Estimates, from a fitted model

# ML-estimated Debye temperature [K]; ML-estimated enthalpy of formation [eV/atom]; ML-estimated melting point [K]
Cd4Cu, 207, 0.01, 620
V8Zr2O9N (Fm-3m), 567, -2.40, 2200
Sr2CuTe0.64W0.36O6, 398, -2.28, 1800
YbV18Cu2, 379, -0.02, 1600
In3GaAg9, 201, -0.06, 820
Sr14Ce6In2Ni3, 157, -0.20, 880
Ba0.85Ir4Ge0.6As11.4, 305, -0.52, 1500
MnI4, 118, -0.43, 620
Mo5GeB2, 484, -0.36, 2400
NbBIr, 372, -0.67, 2300
Sn2Lu, 231, -0.57, 1300
Cr0.998Ca0.002O2, 728, -2.08, 1900
Pt2La2O7, 385, -2.19, 2000
BrMo2 (Fd-3m), 230, -0.20, 1500
Mo2Ga2LaC, 338, -0.40, 1700
CaOsScP2, 324, -1.09, 1800
Dy6Zr6Zn2O23, 472, -3.63, 2200
Fe0.62Mo0.38, 458, 0.00, 1700
NbTaTeV, 276, -0.28, 1900
Mo5Si1.06P1.94, 459, -0.49, 2200
Sn2BaSb2, 196, -0.53, 1100
Fe0.24Rh1.76, 452, -0.03, 1900
RhHo2, 163, -0.71, 1400
Rh1.08Sb0.8In0.2, 279, -0.50, 1500
TaFe6Ge6, 431, -0.19, 1400
MgSbTe0.0125Pd1.2375, 276, -0.67, 1300
Zr1.95Ni2Sn1.05, 358, -0.65, 1700
Ir2Ti4Se (Fd-3m), 325, -0.89, 2000
Fe4Bi4EuCs (P4/mmm), 159, -0.15, 1100
Cr0.44Mo0.56B2, 799, -0.40, 2400
LaPt0.2Si1.8, 364, -0.83, 1800
Sn2As2O7, 288, -1.63, 980